# A fitted model's guesses

Zr2TaGe2 (zirconium tantalum germanide) (space group P4/mbm, no. 127) | ML-r2SCAN | predicted band gap with spin-orbit coupling 0.0 eV
La2OGa3 (space group P3m1, no. 156) | ML-r2SCAN | interband ε2 (2 eV) 18